## InAs–In0.5Al0.0625Ga0.4375As heterointerface grown on GaSb(001)
ML-HSE06 with spin–orbit coupling results
remark: this method failed a lab check
valence band lineup (InAs measured from In0.5Al0.0625Ga0.4375As): -0.13 eV

## GaAs–InAlP (In content 31.25%) heterointerface grown on InP(001)
ML-HSE06 with spin–orbit coupling results
remark: this method failed a lab check
valence band lineup (GaAs measured from In0.3125Al0.6875P): 0.71 eV

## In0.25Ga0.75As0.3125P0.6875–Al0.5Ga0.5As0.875P0.125 heterointerface grown on GaAs(001)
ML-HSE06 with spin–orbit coupling results
remark: this method failed a lab check
valence band lineup (In0.25Ga0.75As0.3125P0.6875 measured from Al0.5Ga0.5As0.875P0.125): 0.06 eV

## CdS/In0.1875Ga0.8125As0.3125P0.6875 on GaAs(001)
ML-HSE06 with spin–orbit coupling results
remark: this method failed a lab check
valence band lineup (CdS measured from In0.1875Ga0.8125As0.3125P0.6875): -1.08 eV

## InAlN (In content 12.5%)–InAlN (In content 18.75%) heterointerface grown on Al0.5Ga0.5N(10−10)
ML-HSE06 with spin–orbit coupling results
remark: this method failed a lab check
valence band lineup (In0.125Al0.875N measured from In0.1875Al0.8125N): -0.19 eV

## GaAsSb (Sb content 62.5%)–InGaSb (In content 6.25%) heterointerface grown on In0.25Ga0.75As(001)
ML-HSE06 with spin–orbit coupling results
remark: this method failed a lab check
valence band lineup (GaAs0.375Sb0.625 measured from In0.0625Ga0.9375Sb): -0.37 eV

## GaAlN (Ga content 18.75%)–Mg0.375Cd0.25Zn0.375O heterointerface grown on GaN(10−10)
ML-HSE06 with spin–orbit coupling results
remark: this method failed a lab check
valence band lineup (Ga0.1875Al0.8125N measured from Mg0.375Cd0.25Zn0.375O): -0.22 eV

## GaAsSb (Sb content 12.5%)–GaP heterointerface grown on GaAs(001)
ML-HSE06 with spin–orbit coupling results
remark: this method failed a lab check
valence band lineup (GaAs0.875Sb0.125 measured from GaP): 0.50 eV

## InGaAs (In content 31.25%)–AlAs heterointerface grown on InP(001)
ML-HSE06 with spin–orbit coupling results
remark: this method failed a lab check
valence band lineup (In0.3125Ga0.6875As measured from AlAs): 0.47 eV

## Zn0.25Mg0.75S/ZnS0.625Se0.375 on GaAs0.875Sb0.125(001)
ML-HSE06 with spin–orbit coupling results
remark: this method failed a lab check
valence band lineup (Zn0.25Mg0.75S measured from ZnS0.625Se0.375): -1.11 eV

## Al0.125Ga0.875P0.5Sb0.5–Al0.9375Ga0.0625As0.75P0.25 heterointerface grown on GaAs(001)
ML-HSE06 with spin–orbit coupling results
remark: this method failed a lab check
valence band lineup (Al0.125Ga0.875P0.5Sb0.5 measured from Al0.9375Ga0.0625As0.75P0.25): 1.01 eV

## GaN–MgZnO (Mg content 18.75%) heterointerface grown on GaN(0001)
ML-HSE06 with spin–orbit coupling results
remark: this method failed a lab check
valence band lineup (GaN measured from Mg0.1875Zn0.8125O): 0.06 eV

## GaAsSb (Sb content 87.5%)–Al0.625Ga0.375As0.75Sb0.25 heterointerface grown on GaAs(001)
ML-HSE06 with spin–orbit coupling results
remark: this method failed a lab check
valence band lineup (GaAs0.125Sb0.875 measured from Al0.625Ga0.375As0.75Sb0.25): 0.97 eV

## In0.1875Al0.6875Ga0.125N–AlGaN (Al content 68.75%) heterointerface grown on GaN(0001)
ML-HSE06 with spin–orbit coupling results
remark: this method failed a lab check
valence band lineup (In0.1875Al0.6875Ga0.125N measured from Al0.6875Ga0.3125N): 0.12 eV

## InP/Al0.6875Ga0.3125P0.25Sb0.75 on InP(110)
ML-HSE06 with spin–orbit coupling results
remark: this method failed a lab check
valence band lineup (InP measured from Al0.6875Ga0.3125P0.25Sb0.75): -0.76 eV

## CdSeTe (Te content 25%)–GaSb heterointerface grown on GaAs(001)
ML-HSE06 with spin–orbit coupling results
remark: this method failed a lab check
valence band lineup (CdSe0.75Te0.25 measured from GaSb): -1.23 eV

## AlGaAs (Al content 37.5%)–Al0.375Ga0.625As0.9375Sb0.0625 heterointerface grown on Ge(001)
ML-HSE06 with spin–orbit coupling results
remark: this method failed a lab check
valence band lineup (Al0.375Ga0.625As measured from Al0.375Ga0.625As0.9375Sb0.0625): -0.11 eV

## CdTe/AlSb on GaSb(001)
ML-HSE06 with spin–orbit coupling results
remark: this method failed a lab check
valence band lineup (CdTe measured from AlSb): -0.19 eV

## GaAs0.5625P0.4375/MgSe on Hg0.6875Zn0.3125S(001)
ML-HSE06 with spin–orbit coupling results
remark: this method failed a lab check
valence band lineup (GaAs0.5625P0.4375 measured from MgSe): 1.71 eV

## AlAs0.375Sb0.625/Al0.125Ga0.875As0.5625Sb0.4375 on GaSb(001)
ML-HSE06 with spin–orbit coupling results
remark: this method failed a lab check
valence band lineup (AlAs0.375Sb0.625 measured from Al0.125Ga0.875As0.5625Sb0.4375): -0.37 eV

## AlGaAs (Al content 12.5%)–In0.75Al0.25As0.375P0.625 heterointerface grown on GaAs(001)
ML-HSE06 with spin–orbit coupling results
remark: this method failed a lab check
valence band lineup (Al0.125Ga0.875As measured from In0.75Al0.25As0.375P0.625): 0.17 eV

## ZnCdSe (Zn content 43.75%)–InAlAs (In content 50%) heterointerface grown on InP(001)
ML-HSE06 with spin–orbit coupling results
remark: this method failed a lab check
valence band lineup (Zn0.4375Cd0.5625Se measured from In0.5Al0.5As): -0.59 eV

## In0.75Ga0.25As0.5P0.5–InAlAs (In content 12.5%) heterointerface grown on In0.375Al0.625As(001)
ML-HSE06 with spin–orbit coupling results
remark: this method failed a lab check
valence band lineup (In0.75Ga0.25As0.5P0.5 measured from In0.125Al0.875As): 0.23 eV

## InGaAs (In content 87.5%)–MgSeTe (Te content 18.75%) heterointerface grown on InP(001)
ML-HSE06 with spin–orbit coupling results
remark: this method failed a lab check
valence band lineup (In0.875Ga0.125As measured from MgSe0.8125Te0.1875): 1.31 eV